triclinic Ga2CuTe3S [P1]
functional: ML-r2SCAN
transverse sound speed: 1.72 km/s

Mg2Pt3Zn3 [Fddd]
functional: ML-r2SCAN
transverse sound speed: 2.10 km/s